Machine-learning estimates for known or invented materials:

[ML-DFT (r2SCAN)] FeGa31O48 (R3, rhombohedral): predicted band gap Eg = 2.33 eV
[ML-r²SCAN+rVV10 with HSE06 band edges] Sn(100)/ZnO(11−20) interface: electron barrier height = -0.14 eV
[ML-DFT (r2SCAN)] Pt2AuAl (P4/mbm, tetragonal): shear modulus μ = 60 GPa
[ML-DFT (r2SCAN)] Zr3Al2P (Pnma, orthorhombic): predicted band gap Eg = 0.00 eV
[ML-DFT (r2SCAN)] Cr4V2Mo5 (R-3m, rhombohedral): free-carrier plasma frequency = 4.19 eV
[ML-r²SCAN+rVV10] Y5Se8 (F-43m), (100) surface: vacuum work function = 5.60 eV
[ML-hybrid DFT (HSE06)] amorphous Sb91Y9 oxide (remark: a learned potential made the glass): predicted Eg (with band tails) = 3.49 eV
[ML-DFT (r2SCAN)] Cs2Ce2ZnCdS6 (Cmcm, orthorhombic): effective mass of a hole (m*h) = 48 mₑ
[ML-DFT (r2SCAN)] Mg2CrZr3N6 (P3m1, trigonal): bulk modulus K = 200 GPa
[ML-HSE06 + spin-orbit coupling] In0.75Ga0.25As/Al0.875Ga0.125As0.9375Sb0.0625 heterostructure, coherently strained to (001)-oriented In0.375Ga0.625As (remark: this method failed a lab check): CBO (Al0.875Ga0.125As0.9375Sb0.0625 relative to In0.75Ga0.25As) = 0.80 eV
[ML-r²SCAN+U] KLiGa2Si4O12 (C2/m, monoclinic), (101) surface: E_surf = 1.00 J m⁻²
[ML-r²SCAN+rVV10 with HSE06 band edges] Ta(110)/KTaO3(110) interface: electron barrier height = -0.37 eV
[ML-r²SCAN and r²SCAN+rVV10] MoS3 (P-1, triclinic): εs = 9.6
[ML-r²SCAN+rVV10] Sr2Nb2Tl2Se4S5 (C2/m, monoclinic), neutral missing Se atom, Se-rich limit: defect formation enthalpy ΔHf = 0.93 eV
[ML-DFT (r2SCAN)] TiRe (Cmmm, orthorhombic): shear modulus μ = 90 GPa
[ML-DFT (r2SCAN)] Eu/3C-SiC(100): interfacial energy σ = 0.99 J m⁻²